Predictions of a model fitted to DFT for known or invented materials

## Sc5Se6S2 (P2_1, No. 4), neutral sulfur vacancy (VS), S-rich limit
ML-r2SCAN meta-GGA results
E_form: 2.8 eV

## ZrOTe (P4/nmm, No. 129), neutral oxygen vacancy (VO), O-rich limit
ML-r2SCAN meta-GGA results
E_form: 5.9 eV

## MgRuIn4 (C222_1, No. 20), neutral ruthenium vacancy (VRu), Ru-rich limit
ML-r2SCAN meta-GGA results
E_form: 1.2 eV

## K2SeS2O6 (Pbca, No. 61), neutral oxygen vacancy (VO), O-rich limit
ML-r2SCAN meta-GGA results
E_form: 2.2 eV

## Al3Ni2 (P4/mmm, No. 123), neutral nickel vacancy (VNi), Ni-rich limit
ML-r2SCAN meta-GGA results
E_form: 1.2 eV

## NiIn2Sb3 (P2, No. 3), neutral indium vacancy (VIn), In-rich limit
ML-r2SCAN+rVV10 results
E_form: 1.5 eV

## Ti6VO12 (P1, No. 1), neutral oxygen vacancy (Vac_O), O-rich limit
ML-r2SCAN+U results
E_form: 5.9 eV

## YPt5Zn2 (I4/mmm, No. 139), neutral yttrium vacancy (VY), Y-rich limit
ML-r2SCAN meta-GGA results
E_form: 5.2 eV

## Cr4SnGe3O20 (P1, No. 1), neutral chromium vacancy (VCr), Cr-rich limit
ML-r2SCAN meta-GGA results
E_form: 9.7 eV

## TlSe (thallium monoselenide) (P6_3/mmc, No. 194), neutral thallium vacancy (VTl), Tl-rich limit
ML-r2SCAN+rVV10 results
E_form: 1.3 eV

## CuSn2TlS4 (Pmn2_1, No. 31), neutral sulfur vacancy (VS), S-rich limit
ML-r2SCAN+rVV10 results
E_form: 1.7 eV

## Fe3Re2Si4 (Cmcm, No. 63), neutral silicon vacancy (VSi), Si-rich limit
ML-r2SCAN meta-GGA results
E_form: 1.7 eV

## Al7(PN4)6 (P-1, No. 2), neutral aluminum vacancy (VAl), Al-rich limit
ML-r2SCAN+U results
E_form: 5.4 eV

## NbCo9Cu2 (P4/mmm, No. 123), neutral copper vacancy (VCu), Cu-rich limit
ML-r2SCAN meta-GGA results
E_form: 1.3 eV

## InZrC2 (R-3m, No. 166), neutral carbon vacancy (VC), C-rich limit
ML-r2SCAN meta-GGA results
E_form: -0.6 eV

## BaRh2As2 (I4/mmm, No. 139), neutral rhodium vacancy (VRh), Rh-rich limit
ML-r2SCAN meta-GGA results
E_form: 1.3 eV